At the ML-DFT (r2SCAN) level, Rh4Ir3Pd [No. 47] shows an E_form of 0.0 eV per atom.